# Approximate values from a learned model for known or invented materials

- a-Ge$_{0.58}$Hf$_{0.35}$P$_{0.07}$O$_{2.035}$: ML-r²SCAN (remark: a learned potential made the glass) ε(0) 9.4
- amorphous Ta52Hf48 oxide: ML-r²SCAN (remark: a learned potential made the glass) ε(0) 18.5
- a-Hf$_{0.77}$Sr$_{0.23}$O$_{1.77}$: ML-r²SCAN (remark: a learned potential made the glass) ε(0) 17.0
- a-La$_{0.51}$B$_{0.49}$O$_{x}$N$_{y}$ (N/(N+O) = 0.4): ML-r²SCAN (remark: a learned potential made the glass) ε(0) 18.4
- a-Ti$_{0.75}$Sr$_{0.21}$P$_{0.04}$O$_{1.81}$: ML-r²SCAN (remark: a learned potential made the glass) ε(0) 23.0
- a-Bi$_{0.54}$La$_{0.21}$Y$_{0.17}$Si$_{0.08}$O$_{1.54}$: ML-r²SCAN (remark: a learned potential made the glass) ε(0) 21.4
- a-Ti$_{0.7}$Y$_{0.14}$Si$_{0.11}$W$_{0.05}$O$_{1.98}$: ML-r²SCAN (remark: a learned potential made the glass) ε(0) 22.7
- amorphous Hf58B29Si13 oxide: ML-r²SCAN (remark: a learned potential made the glass) ε(0) 11.8
- amorphous Ta66Lu34 oxide: ML-r²SCAN (remark: a learned potential made the glass) ε(0) 16.8
- SiO2–CaO–P2O5 glass (78.8 mol% SiO2, 17.6 mol% CaO, 3.6 mol% P2O5): ML-r²SCAN (remark: a learned potential made the glass) ε(0) 5.26
- a-Si$_{0.81}$P$_{0.19}$O$_{x}$N$_{y}$ (N/(N+O) = 0.12): ML-r²SCAN (remark: a learned potential made the glass) ε(0) 4.34
- a-As$_{14}$Ge$_{41}$S$_{19}$Se$_{26}$: ML-r²SCAN (remark: a learned potential made the glass) ε(0) 15.5
- amorphous Ti59Ta32La9 oxide: ML-r²SCAN (remark: a learned potential made the glass) ε(0) 26.0
- amorphous Si15Sb6Se79: ML-r²SCAN (remark: a learned potential made the glass) ε(0) 8.5
- a-Y$_{0.43}$Si$_{0.39}$Ge$_{0.18}$O$_{1.785}$: ML-r²SCAN (remark: a learned potential made the glass) ε(0) 10.4
- a-Al$_{0.98}$Ti$_{0.02}$O$_{1.51}$: ML-r²SCAN (remark: a learned potential made the glass) ε(0) 8.7